Machine-learned estimates follow: all values approximate what the named method would give, and none is a calculation or measurement. Some random noise has been added.

With the estimated HSE functional, the binding energy for neutral pair from neutral constituents (positive means attraction) for Sb incorporated on the La sublattice complexed with Te incorporated on the O sublattice in hexagonal lanthanum(III) oxide works out to 0.4 eV.
In this work, the binding energy (positive if they attract) (between neutral defects) for a Na interstitial neighboring a substitutional Ga impurity at the Ca site in fluorite calcium difluoride at the estimated HSE level is 1.1 eV.
Within the estimated HSE approximation, the binding energy (positive if they attract) (between neutral defects) for Y<sub>C</sub>–Co<sub>C</sub> in diamond (C) takes the value 3.06 eV.
Entry for Ru on W's site next to interstitial F in 2H-WS2 (P63/mmc): estimated HSE binding energy (positive if they attract) (between neutral defects) = about 0.7 eV.
Applied to a complex of Se at the O position and the Al interstitial (Se_O–Al_i) in B1 MgO, estimated HSE gives the pairing energy for neutral pair from neutral constituents (energy cost of separating the pair) as about 0.29 eV.
